formula  symmetry  system  theory  surface energy [J/m2]
AlPtTe$_{4}$  No. 12  (0 0 1)-oriented surface  ML-r²SCAN+rVV10  0.23